Values estimated by a neural network for known or invented materials (not simulated directly).

monoclinic CaAgScS3 (P2_1/m), Sr-on-Ag substitution, in the growth environment that most promotes this defect; ML-r2SCAN with HSE06 band edges (remark: further charges may be stable); formation energy with the Fermi level at midgap: 2.87 eV